Surrogate-model predictions

| crystal | method | remark | W_sep [J m⁻²] |
|---|---|---|---|
| F4̄3m Li₂AgSb(100) covered by Im3̄m V(100) | ML-estimated r²SCAN+rVV10 | this method failed a lab check: work of separation | 1.98 |
| I4̄2m Cu₂ZnSiTe₄(103) covered by P6₃/mmc Ti₂GaC(0001) | ML-estimated r²SCAN+rVV10 | this method failed a lab check: work of separation | 2.86 |
| Fm-3m YH2(111) on Im-3m Na(110) | ML-estimated r²SCAN+rVV10 | - | 0.55 |
| Pm3̄m Sr₃BiN(110) covered by I4̄3m Pd₁₆S₇(110) | ML-estimated r²SCAN+rVV10 | this method failed a lab check: work of separation | 1.96 |
| PtSi(011) (MnP type) with a Ga(010) overlayer | ML-estimated r²SCAN+rVV10 | this method has passed no lab check, and failed one on pairs that react | 2.09 |
| Fm-3m Ni(110) on P-3m1 Zr5Te6(10-10) | ML-estimated r²SCAN+rVV10 | - | 2.86 |
| Pnma PtSi(100) covered by Pm3̄m VIr₃(110) | ML-estimated r²SCAN+rVV10 | - | 4.57 |
| Fm3̄m MgO(100) covered by 6H SiC(101̄0) | ML-estimated r²SCAN+rVV10 | - | 1.36 |